Within ML-r2SCAN+rVV10, ordered BaTa2Se1.5S2.5 in Pm is found to have a predicted band gap of 0.33 eV.